# Approximate values from a learned model for real and hypothetical materials

We ran ML-DFT (r2SCAN) on lithium cesium uranium sulfide (Li2Cs2US5) (C2/m, No. 12) (remark: without LO-TO splitting) and found that its ω_max(Γ) is 445 cm-1.
When In0.5625Al0.4375As0.375Sb0.625/InxAl1−xSb (x = 0.0625), (001) orientation, at the in-plane lattice constant of GaSb is calculated with ML-HSE06 + SOC (remark: this method failed a lab check), the valence band offset of In0.5625Al0.4375As0.375Sb0.625 with respect to In0.0625Al0.9375Sb is 0.04 eV.
We ran ML-r2SCAN+rVV10 on a stack of two ScOBr monolayers (remark: this method failed a lab check) and found that its interlayer separation energy is 0.213 J/m².
When Pb2GeI8 (C2/m) is calculated with ML-r2SCAN+U+rVV10, the m_h is 1.23 m_e.
We ran ML-r2SCAN+rVV10 on C15H13N3O3 (P-1, No. 2) and found that its conduction-band effective mass is 7.7 m_e.
We ran ML-DFT (r2SCAN) on V_{Na}[0] in sodium gold boride (NaAu4B2) (P21/c, No. 14) (Na-rich) and found that its defect formation energy is 1.68 eV.
We ran ML-r2SCAN on a learned potential's paths on Pt migration by the vacancy mechanism in CaLaPt (P4/mmm) (path: the easiest) and found that its migration barrier is 1.60 eV.
We ran ML-DFT (r2SCAN) on amorphous Lu0.52La0.48O0.6N0.6 (remark: a learned potential made the glass) and found that its DC dielectric constant is 23.0.
We ran ML-r2SCAN with HSE06 band edges on S_{i} in KInSiS4 (Cmcm, No. 63) (in the growth that favours it most) (remark: further charges may be stable) and found that its defect formation energy with E_F halfway between the VBM and CBM is 0.84 eV.
We ran ML-OFR2 on ruthenium iron antimonide (RuFeSb) (P63/mmc, No. 194) and found that its predicted E_gap is 0.00 eV.
We ran ML-r2SCAN+rVV10 with HSE06 band edges on the Fm-3m K2Pt(110)/I4/mmm Ca4P2O(001) interface and found that its valence band offset of K2Pt with respect to Ca4P2O is -0.45 eV.
When Dy2Nb4Pd10Ru3Pt5 (R-3m, No. 166) is calculated with ML-DFT (r2SCAN), the Drude plasma energy ħΩ_p is 2.76 eV.